Surrogate-model predictions

Within ML-estimated r²SCAN+rVV10, P-3m1 AgScSe2(10-10) on P212121 GeF2(011) is found to have a work per unit area to separate the interface into two free surfaces of 0.39 J/m2.

Within ML-estimated r²SCAN+rVV10, cubic SrS(100) grown on rhombohedral NaLuS2(10-14) is found to have a work per unit area to separate the interface into two free surfaces of 0.44 J/m2.

Within ML-estimated r²SCAN+rVV10, rhombohedral Sb2Te3(0001) grown on hexagonal CdS(0001)B is found to have a work per unit area to separate the interface into two free surfaces of 0.39 J/m2.

P-3m1 Ba3MgNb2O9(0001) on R-3m Sr3V2O8(0001) was studied in ML-estimated r²SCAN+rVV10, where its work per unit area to separate the interface into two free surfaces equals 1.99 J/m2.

Within ML-estimated r²SCAN+rVV10, tetragonal BaZrN2(001) grown on B1 CdO(100) is found to have a work per unit area to separate the interface into two free surfaces of 0.97 J/m2.

R3m Sb2TeSe2(0001) on Pca21 HfO2(110) was studied in ML-estimated r²SCAN+rVV10, where its work per unit area to separate the interface into two free surfaces equals 0.51 J/m2.

Re(0001) on NbSi2(0001) (C40 structure) was studied in ML-estimated r²SCAN+rVV10 (remark: this method has passed no lab check, and failed one on pairs that react), where its reversible work per unit area to separate the interface into two free surfaces equals 4.54 J/m2.

Nowotny–Juza LiZnP(110) grown on cubic Ge(110) was studied in ML-estimated r²SCAN+rVV10, where its work per unit area to separate the interface into two free surfaces equals 1.78 J/m2.

Ti(0001) on top of ThO2(111) was studied in ML-estimated r²SCAN+rVV10 (remark: this method failed a lab check: a work of adhesion's change between two substrates), where its reversible work per unit area to separate the interface into two free surfaces equals 1.86 J/m2.

Within ML-estimated r²SCAN+rVV10, face-centered cubic Al(100) grown on hexagonal WSe2(0001) (remark: this method failed a lab check: work of separation) is found to have a work per unit area to separate the interface into two free surfaces of 0.36 J/m2.

Within ML-estimated r²SCAN+rVV10, cubic ZrIr3(100) grown on cubic Cu3Au(100) is found to have a work per unit area to separate the interface into two free surfaces of 4.14 J/m2.

Within ML-estimated r²SCAN+rVV10, hexagonal YSi2(11-20) grown on tetragonal PbTiO3(100) (remark: this method failed a lab check: work of separation) is found to have a work per unit area to separate the interface into two free surfaces of 1.53 J/m2.

Within ML-estimated r²SCAN+rVV10, ζ-Fe2N-type W2C(111) grown on NaCl-type PaN(100) is found to have a work per unit area to separate the interface into two free surfaces of 3.51 J/m2.

Within ML-estimated r²SCAN+rVV10, R-3c Zr3O(10-11) on P-6m2 MoC(11-20) is found to have a work per unit area to separate the interface into two free surfaces of 4.8 J/m2.

Fe2P-type Pd2Si(11-21) grown on orthorhombic ZrSi(001) was studied in ML-estimated r²SCAN+rVV10, where its work per unit area to separate the interface into two free surfaces equals 3.21 J/m2.

I41/amd YSi2(103) on P4/mmm MnPd(110) was studied in ML-estimated r²SCAN+rVV10, where its work per unit area to separate the interface into two free surfaces equals 2.92 J/m2.

Within ML-estimated r²SCAN+rVV10, cubic LiZn(100) grown on face-centered cubic Al(100) is found to have a work per unit area to separate the interface into two free surfaces of 1.69 J/m2.

Within ML-estimated r²SCAN+rVV10, cubic Laves phase PrMg2(111) grown on hexagonal YSi2(10-11) is found to have a work per unit area to separate the interface into two free surfaces of 2.03 J/m2.

Within ML-estimated r²SCAN+rVV10, cubic SrTl(110) grown on B1 LiF(100) (remark: this method failed a lab check: work of separation) is found to have a work per unit area to separate the interface into two free surfaces of 0.46 J/m2.

Within ML-estimated r²SCAN+rVV10, hexagonal AuSn(0001) grown on body-centered cubic W(110) is found to have a work per unit area to separate the interface into two free surfaces of 3.25 J/m2.

Fm-3m Fe3Al(100) on P213 CoSi(100) was studied in ML-estimated r²SCAN+rVV10, where its work per unit area to separate the interface into two free surfaces equals 4.07 J/m2.

Within ML-estimated r²SCAN+rVV10, CoAl(110) on top of Sr-terminated SrSnO3(010) (remark: this method failed a lab check: a work of adhesion's change between two substrates) is found to have a reversible work per unit area to separate the interface into two free surfaces of 0.97 J/m2.

Within ML-estimated r²SCAN+rVV10, Fm-3m NbC(100) on Pm-3m TbMg(100) is found to have a work per unit area to separate the interface into two free surfaces of 2.44 J/m2.

SiO2(100) (I-42d) grown on orthorhombic Ag2SeO4(011) was studied in ML-estimated r²SCAN+rVV10, where its work per unit area to separate the interface into two free surfaces equals 1.49 J/m2.